Surrogate-model predictions

NbB2(0001) [P6/mmm] on Sr3BiN(110) [Pm-3m] by ML-r2SCAN+rVV10 (remark: this method failed a lab check: work of separation) → work of separation 1.34 J/m²
TiSi2(010) [Fddd] on Bi2Ru2O7(111) [Fd-3m] by ML-r2SCAN+rVV10 → work of separation 3.17 J/m²
P63/mmc Co(0001) on P63/mmc LaSeF(0001) by ML-r2SCAN+rVV10 (remark: this method failed a lab check: work of separation) → work of separation 0.99 J/m²
I4/mmm RbAgO(110) on Fd-3m Si(110) by ML-r2SCAN+rVV10 → work of separation 0.95 J/m²
W(111) [Im-3m] on Zr2InN(0001) [P63/mmc] by ML-r2SCAN+rVV10 → work of separation 4.11 J/m²
Im-3m Mo(110) on I4/m Nb5Te4(110) by ML-r2SCAN+rVV10 → work of separation 2.26 J/m²
Ba5Sb4(100) [Cmce] on Ba2PCl(10-14) [R-3m] by ML-r2SCAN+rVV10 → work of separation 0.57 J/m²
Cmcm ScSi(001) on P4/mmm MnPd(110) by ML-r2SCAN+rVV10 → work of separation 2.85 J/m²
MgF2(100) [P42/mnm] on ZnSnO3(11-20) [R3c] by ML-r2SCAN+rVV10 → work of separation 2.05 J/m²
SnF3(100) [Fm-3m] on BiOI(001) [P4/nmm] by ML-r2SCAN+rVV10 → work of separation 0.18 J/m²
MgCu2(100) [Fd-3m] on Rh(111) [Fm-3m] by ML-r2SCAN+rVV10 → work of separation 3.56 J/m²
MnIr(110) [P4/mmm] on CuInS2(110) [I-42d] by ML-r2SCAN+rVV10 (remark: this method failed a lab check: work of separation) → work of separation 2.18 J/m²